Output of a DFT surrogate for materials that may not exist (not first-principles results):

Calculations on CaY2MoO6 in No. 1 (T/K = 300) with ML-r2SCAN+U yield a lattice thermal conductivity without isotope scattering of 6.7 W/mK.

Calculations on the (100) surface of Rb2SrAu4 in I-42d with ML-r2SCAN meta-GGA yield a γ_surf of 0.26 J m⁻².

With ML-r2SCAN+rVV10 with HSE06 band edges, we obtain for Ni on Se's site in RbBSe3 in P21/c (remark: further charges may be stable) an acceptor ionization energy (0/-1) of 1.25 eV.

Calculations on the O self-interstitial (O_i) in BaSc2Ge2O8 in No. 14 with ML-r2SCAN with HSE06 band edges (remark: further charges may be stable) yield an acceptor ionization energy (0/-1) of 2.85 eV.

With ML-r2SCAN+rVV10, we obtain for a-Si–Al–Zr–B–O–N (20.4 at.% Si, 9.3 at.% Al, 3.9 at.% Zr, 2.1 at.% B, 61 at.% O and 3.2 at.% N) (remark: a learned potential made the glass) an E of 83 GPa.

Calculations on rhenium dissolved at low concentration in omega-Hf with ML-r2SCAN meta-GGA yield a heat of solution with respect to the pure elemental solute of 0.80 eV.

With ML-r2SCAN+rVV10, we obtain for a-GeSbTeSe (atomic ratio Ge:Sb:Te:Se = 26:8:63:3) (remark: a learned potential made the glass) a mass density of 5.48 g/cc.

Calculations on 6H-SiC(000-1) covered by YRh with ML-r2SCAN with HSE06 band edges (remark: this method failed a lab check) yield an n-type SBH of 1.69 eV.

Calculations on Y2Al7Ga8SiGe3P15 in No. 8 with ML-r2SCAN meta-GGA yield a shear modulus of 51 GPa.

With ML-r2SCAN meta-GGA, we obtain for Au2(CN2)3 in R-3c a r2SCAN electronic dielectric constant of 4.30.

With ML-r2SCAN meta-GGA, we obtain for Mg3Pt2Au in P4/mmm a ħω_p of 7.00 eV.

Calculations on Co6Ni13Ge2Te18S4 in No. 156 with ML-r2SCAN+rVV10 yield a ΔHf of -0.21 eV per atom.